Estimated by a model fitted to DFT

Calculations on Ca on Al's site next to Ni on Al's site in alpha-Al2O3 with ML-predicted HSE06 (remark: shallow levels aren't counted) yield a ε(-1/-2) − E_V of 2.76 eV.
Calculations on the Ag_Hf-Si_Hf pair in monoclinic HfO2 (space group P21/c) with estimated HSE06 yield an energy released by the reaction Ag_Hf(0) + Si_Hf(0) → Ag_Hf–Si_Hf(0) of 1.13 eV.